Calculated results with some random noise added

Task: estimate the approximate HSE06 result for the W_Hf-Y_Hf complex in Hf0.5Zr0.5O2 in hafnia's polar orthorhombic form, with Hf and Zr in alternate (001) planes.
Answer: binding energy of the +1 complex 0.94 eV

Q: What does approximate HSE06 give for N on As's site next to a vacancy of As in zinc-blende GaAs in F-43m (remark: N_As–v_As can rearrange into a lower defect; v_As can rearrange into a lower defect)?
A: The binding energy (attraction positive) for N_As(0) + v_As(+1) → N_As–v_As(+1) is -0.19 eV.

Q: What does approximate HSE06 give for Ta replacing a Hf atom paired with an Y_Hf substitution in monoclinic HfO2?
A: The defect-pair binding energy for Ta_Hf(+1) + Y_Hf(-1) → Ta_Hf–Y_Hf(0) is 0.05 eV.

Task: estimate the approximate HSE06 result for a nearest-neighbor pair of an extra, interstitial hydrogen atom and phosphorus in place of one nitrogen atom in wurtzite GaN.
Answer: complex binding energy, P_N(0) + H_i(+1) → P_N–H_i(+1) -0.38 eV

Task: estimate the approximate HSE06 result for Y substituting for Al and a vacancy on the O sublattice side by side in α-Al2O3.
Answer: fixed-charge binding energy (q = +1) 1.1 eV

Task: estimate the approximate HSE06 result for Mg on Zr's site next to Sc on Zr's site in monoclinic ZrO2 (remark: the host may rearrange around Mg_Zr–Sc_Zr(0)).
Answer: binding energy (positive if they attract) (between neutral defects) 0.79 eV

Task: estimate the approximate HSE06 result for a C_O substitution next to a Li_i interstitial in α-quartz SiO2 (remark: C_O–Li_i(+1) is lower with its parts further apart).
Answer: complex binding energy, C_O(0) + Li_i(+1) → C_O–Li_i(+1) -0.73 eV

Task: estimate the approximate HSE06 result for the 1NN complex of a vacancy on the B sublattice with C occupying one B site in BN in F-43m (remark: v_B(-3) may not be converged).
Answer: fixed-charge binding energy for C_B(+1) + v_B(-3) → C_B–v_B(-2) 2.47 eV

Q: What does approximate HSE06 give for Ca on Ga's site next to interstitial Ga in beta-Ga2O3 in C2/m?
A: The energy lowering upon pairing, Ca_Ga(-1) + Ga_i(+3) → Ca_Ga–Ga_i(+2) is 1.19 eV.

Q: What does approximate HSE06 give for P on Si's site next to interstitial H in 3C-SiC?
A: The binding energy for E_F pinned at the conduction band's bottom is 0.57 eV.